Surrogate-model predictions

We ran ML-predicted HSE06 on Al on Ga's site next to As on Ga's site in zinc-blende GaP (F-43m) (remark: shallow levels aren't counted) and found that its ε(+1/0) − E_V is 1.15 eV.
When interstitial Bi atoms carrying total charge +1 in hafnon, HfSiO4 is calculated with surrogate HSE06, the kinetic barrier to long-range diffusion is 0.46 eV.
We ran ML-estimated HSE06 on Mg in place of one Si atom next to a Be atom at an interstitial site in α-quartz SiO2 (P3221) and found that its equilibrium binding energy at the valence band's top is 0.92 eV.
We ran ML-HSE06 on Sn on Si's site next to a vacancy of N in β-Si3N4 (P63/m) (remark: shallow levels aren't counted) and found that its location of ε(-1/-3) above the valence band edge is 4.58 eV.
When Au_i^+2 in Hf0.5Zr0.5O2 in hafnia's polar orthorhombic form, with Hf and Zr in alternate (001) planes is calculated with surrogate r2SCAN, the migration barrier is 1.63 eV.
We ran ML-predicted HSE06 on the N_O-Li_i pair in anatase TiO2 and found that its binding energy in the neutral charge state is 2.06 eV.
When a F_i interstitial beside S on the O site in polar orthorhombic HfO2 is calculated with ML-predicted HSE06, the binding energy associated with S_O(0) + F_i(-1) → S_O–F_i(-1) is 0.49 eV.
When the nearest-neighbour configuration of a single Te atom replacing O and Si on the Ge sublattice in quartz-type GeO2 is calculated with ML-estimated HSE06, the pair binding energy (Si_Ge(0) + Te_O(0) → Si_Ge–Te_O(0)) is -0.07 eV.
When the La_Ga substitutional defect paired with the In_Ga substitutional defect at nearest-neighbour distance in wurtzite GaN is calculated with surrogate HSE06, the binding energy, neutral complex from neutral partners is -0.04 eV.
We ran surrogate HSE06 on the 1NN complex of the V_Si defect with the Ag_Si substitutional defect in diamond cubic Si (Fd-3m) (remark: shallow levels aren't counted) and found that its +1/0 level, VBM-referenced is 0.14 eV.
When the Br_F-C_i pair in CaF2 (Fm-3m) is calculated with ML-HSE06 (remark: shallow levels aren't counted), the +1/0 transition level relative to the CBM (downward) is 4.64 eV.
When the +5 state of interstitially diffusing Sb in litharge-type SnO is calculated with estimated r2SCAN, the long-range migration barrier is 1.54 eV.